Output of a DFT surrogate

[ML-r2SCAN meta-GGA] Y₃ScO₆ (Fm3̄m): average lattice thermal conductivity κL at room temperature without isotope scattering (Boltzmann transport equation, r2SCAN) = 11.9 W/m·K
[ML-HSE06 hybrid DFT] Ge₁₉.₄Al₁₄.₂Ta₃.₇O₄₈.₈N₁₃.₈ glass (remark: a learned potential made the glass): predicted electronic gap counting tail states = 3.85 eV
[ML-r2SCAN meta-GGA] glassy ZnIn (atomic ratio Zn:In = 73:27) (remark: a learned potential made the glass): energy of formation ΔEf = 0.10 eV per atom
[ML-r2SCAN meta-GGA] CsBeP(0 0 1) surface (P4/nmm): IP = 1.21 eV
[ML-r2SCAN with HSE06 band edges] KMgAs3O9 (P-6c2), Ba on K's site, in the growth that favours it most (remark: further charges may be stable): ΔHf (EF = E_VBM + Eg/2) = -0.01 eV
[ML-r2SCAN with HSE06 band edges] Zr₂Rh/O-terminated diamond(110) interface (remark: this method failed a lab check): n-type Schottky barrier = 3.36 eV
[ML-r2SCAN+U+rVV10] SrCa₂MnBr₈ (P2/m): mh = 3.6 mₑ
[ML-r2SCAN meta-GGA] InY₂O₄I (P4/mmm): B0 = 86 GPa
[ML-r2SCAN with HSE06 band edges] KSr₂Ni₄IrS₁₀ (C2/c), vacant Ni site (remark: further charges may be stable): (+/0) CTL above the VBM = 0.50 eV
[ML-r2SCAN meta-GGA] TiGe₇Bi₇Sb₈Pt (P4/mmm): plasma frequency = 4.75 eV
[ML-r2SCAN+rVV10, without spin-orbit coupling, averaged at 300 K, over all directions] Mg₂V₇In₄O₂₂ (Ama2): direction-averaged hole mass = 12.7 mₑ
[ML-r2SCAN meta-GGA] Sc₆Ge₃TeS₁₄ (P1): electron effective mass = 1.49 mₑ
[ML-r2SCAN meta-GGA] Sc₄AgPtRh₂N₂ (P4/mmm): ΔHf = -1.21 eV per atom
[ML-r2SCAN meta-GGA] Al₂₄Ga₈Ir₇Pt (P3̄m1): ΔHf = -0.54 eV per atom
[ML-DFT (PBEsol)] CuZnGa₄ (I4/mcm): electrical resistivity at 300 K = 13.9 μΩ cm
[ML-r2SCAN meta-GGA] Zr4Zn6TcAg4 (Pm), neutral Zn vacancy, Zn-rich: defect formation enthalpy ΔHf = 1.31 eV